Machine-learning estimates, not calculations

- monoclinic HfO2, interstitial N next to the Y_Hf substitutional defect: estimated HSE06 binding energy, neutral complex from neutral partners 2.6 eV